| compound | space group | method | remark | result |
|---|---|---|---|---|
| Cu₃SbTe₄ | P4̄3m | ML-DFT (r2SCAN) | - | intraband plasma frequency 2.75 eV |
| Sn(100) on Sc₂Si₂O₇(111) | - | ML-r2SCAN+rVV10 | this method failed a lab check | interfacial work of separation 0.42 J/m^2 |
| lithium hafnium oxide Li₈HfO₆ | P6₃cm | ML-DFT (r2SCAN) | without LO-TO splitting | ω_max(Γ) 757 cm⁻¹ |
| amorphous Ge23As26S51 | - | an ML model of a learned potential | - | density ρ 3.16 g/cm^3 |